Estimates, from a fitted model

ML-estimated refractive index:
EuSeClO3, 1.92
Zn0.11Cu0.89CrFeO4, 2.68
Cl4H4Na2S2Zn, 1.65
Cl2H6HgN2, 1.74
CdCsO4V (P2_1/c), 1.83
Cl6H8N2Si, 1.60
MnP2Si, 3.38
Mg2Se4Si, 2.38